# A fitted model's guesses for materials that may not exist

At the ML-DFT-r2SCAN level, amorphous Ti17W11Te72 (remark: a learned potential made the glass) shows an ε(0) of 23.9.

At the ML-DFT-r2SCAN level, AlBN2 in No. 36 shows a r2SCAN electronic dielectric constant of 4.51.

At the ML-r²SCAN+U level, Rh2GaFeO6 in No. 146 shows a m_e* of 8.9 m_e.

According to ML-HSE06+SOC, AlSb0.5As0.5/Ga0.375In0.625P, strained to InP (001) (remark: this method failed a lab check) has a conduction band discontinuity ΔE_c (positive if higher in In0.625Ga0.375P) of -0.49 eV.

At the ML-DFT-r2SCAN level, Cr2LuCsO8 in No. 164 shows a m_e* of 2.19 m_e.

At the ML-r²SCAN+rVV10 level, amorphous Si0.86Sr0.14OxNy (N/(N+O) = 0.93) (remark: a learned potential made the glass) shows a formation energy of -1.27 eV/atom.

According to ML-DFT-r2SCAN, Zn5Pt2Ca in No. 71 has an unscreened plasma frequency of 5.60 eV.

At the ML-DFT-r2SCAN level, CdPt5Cr4 in No. 47 shows an incompressibility of 177 GPa.

According to ML-DFT-HSE06, a (001) slab of MgKP in No. 129 (from the bulk band edges) has an ionisation energy of 2.21 eV.

According to ML-r²SCAN+rVV10, PdP10N2H10Cl4 in No. 12 has a m_e* of 2.63 m_e.

According to ML-r²SCAN+rVV10, a V_P^0 center in sodium tetraselenophosphate (Na3PSe4) in No. 217 (P-rich conditions) has a formation energy E_f of 2.79 eV.

According to an ML model of a dielectric-dependent hybrid+SOC, BaTiO3/PbZrO3, strained to SrZr0.25Sn0.75O3 (001) (remark: this method failed a lab check) has a valence band discontinuity ΔE_v (positive if higher in BaTiO3) of -0.54 eV.

According to an ML model of the study of a defect (r²SCAN+rVV10, against HSE06's band edges), a C_Os center in OsRb2O5 in No. 38 (remark: further charges may be stable) has a defect formation energy at mid-gap under the most favorable growth conditions of 2.60 eV.

According to an ML model of a learned potential, amorphous Sr0.55Si0.36Ti0.09OxNy (N/(N+O) = 0.21) has a density of 3.87 g/cm³.

According to ML-r²SCAN+rVV10, the orthorhombic Bi2TeO6(010)/cubic NbRuSb(110) interface (remark: this method failed a lab check) has an ideal work of separation of 2.89 J m⁻².

According to ML-HSE06+SOC, AlP0.25As0.75/In0.125Al0.875As0.4375P0.5625, strained to AlAs0.5P0.5 (110) (remark: this method failed a lab check) has a conduction band discontinuity ΔE_c (positive if higher in In0.125Al0.875As0.4375P0.5625) of 0.00 eV.